{"formula": "orthorhombic NiZrSb", "sg": "Pnma", "xc": "ML-r2SCAN meta-GGA", "formation energy [eV per atom]": -0.68}
{"formula": "rhombohedral BeBaO₂", "sg": "R3̄c", "xc": "ML-r2SCANh", "formation energy [eV per atom]": -2.89}
{"formula": "trigonal NbUKS₆", "sg": "P312", "xc": "ML-r2SCAN+rVV10", "formation energy [eV per atom]": -1.26}
{"formula": "orthorhombic MnCaSiS₄", "sg": "Ama2", "xc": "ML-HSE06 hybrid DFT", "formation energy [eV per atom]": -1.33}
{"formula": "monoclinic Ga₁₂Zn₃Y", "sg": "C2/m", "xc": "ML-r2SCAN meta-GGA", "formation energy [eV per atom]": -0.03}
{"formula": "trigonal NbTlFrF₆", "sg": "P3̄1c", "xc": "ML-r2SCAN+U", "formation energy [eV per atom]": -3.02}
{"formula": "monoclinic Pt₁₂Ni₉ScCa₂", "sg": "Cm", "xc": "ML-r2SCAN meta-GGA", "formation energy [eV per atom]": -0.41}
{"formula": "La2YBi3", "sg": "P-4m2", "xc": "ML-r2SCAN+rVV10", "formation energy [eV per atom]": -1.16}